1. rhombohedral MgAlSbS in R3m, Al(Mg): ML-r2SCAN+rVV10 with HSE06 band edges (remark: further charges may be stable) transition level above valence band (+1/0) 1.3 eV
2. monoclinic YAc₇N₈ in Cm, V(Ac): ML-HSE (remark: further charges may be stable) transition level above valence band (+1/0) 0.6 eV